Surrogate-model predictions

At the ML-predicted HSE06 level, a C–Ga defect pair (C_i–Ga_Zr) in baddeleyite (zirconia) (remark: shallow levels aren't counted) shows a transition level above valence band (0/-1) of 3.44 eV.
At the ML-estimated HSE06 level, Sn on Si's site next to interstitial N in zinc-blende SiGe (F-43m) (an ordered alloy) (remark: shallow levels aren't counted) shows a transition level above valence band (0/-1) of 0.59 eV.
According to ML-predicted HSE06, Cu on Zn's site next to Te on S's site in zinc-blende ZnS (F-43m) (remark: shallow levels aren't counted) has a transition level above valence band (+1/0) of 0.58 eV.
At the ML-estimated HSE06 level, a Mn–H defect pair (Mn_i–H_i) in fluorite calcium fluoride (remark: shallow levels aren't counted) shows a transition level above valence band (+4/+3) of 2.11 eV.
According to ML-estimated HSE06, a Cl–As defect pair (Cl_N–As_N) in aluminum nitride (remark: shallow levels aren't counted) has a transition level above valence band (+3/+2) of 0.48 eV.
According to estimated HSE06, a H–Cr defect pair (H_i–Cr_i) in baddeleyite-type hafnium oxide (remark: shallow levels aren't counted) has a transition level above valence band (+5/+4) of 0.9 eV.
At the ML-predicted HSE06 level, a Sn–La defect pair (Sn_Si–La_Hf) in hafnon (hafnium silicate) (remark: shallow levels aren't counted) shows a transition level above valence band (-1/-3) of 5.93 eV.
At the estimated HSE06 level, Mn on Si's site next to interstitial Cr in beta-Si3N4 (P63/m) (remark: shallow levels aren't counted) shows a transition level above valence band (+1/0) of 1.9 eV.
At the ML-predicted HSE06 level, a Sn–Nb defect pair (Sn_Al–Nb_Al) in sapphire (alumina) (remark: shallow levels aren't counted) shows a transition level above valence band (+2/+1) of 4.41 eV.
At the ML-HSE06 level, a H–Cd defect pair (H_i–Cd_Si) in silicon (remark: shallow levels aren't counted) shows a transition level above valence band (0/-1) of 0.44 eV.
According to surrogate HSE06, Zn on In's site next to a vacancy of In in bixbyite In2O3 (Ia-3) (remark: shallow levels aren't counted) has a transition level above valence band (+1/0) of 1.03 eV.
At the ML-predicted HSE06 level, a vacancy–S defect pair (V_Si–S_O) in disilicon dinitride oxide (Cmc2_1) (remark: shallow levels aren't counted) shows a transition level above valence band (-2/-4) of 5.16 eV.
According to ML-predicted HSE06, a Na–Nb defect pair (Na_i–Nb_B) in h-boron nitride (P6_3/mmc) (remark: shallow levels aren't counted) has a transition level above valence band (0/-1) of 4.08 eV.
At the ML-predicted HSE06 level, a N–Ta defect pair (N_i–Ta_In) in IGZO (P2/m) (an ordered alloy) (remark: shallow levels aren't counted) shows a transition level above valence band (+4/+3) of 0.3 eV.
According to ML-HSE06, a K–As defect pair (K_i–As_O) in β-gallium oxide (C2/m) (remark: shallow levels aren't counted) has a transition level above valence band (+1/0) of 2.22 eV.
According to ML-estimated HSE06, a Cr–Be defect pair (Cr_i–Be_Hf) in ordered Hf0.5Zr0.5O2 (Pc) (an ordered alloy) (remark: shallow levels aren't counted) has a transition level above valence band (+4/+2) of 1.23 eV.
At the surrogate HSE06 level, a Ge–N defect pair (Ge_i–N_Ge) in germanium (remark: shallow levels aren't counted) shows a transition level above valence band (+1/-1) of 0.65 eV.
At the ML-estimated HSE06 level, the vanadium interstitial adjacent to the C self-interstitial in 4H-silicon carbide (remark: shallow levels aren't counted) shows a transition level above valence band (0/-1) of 2.68 eV.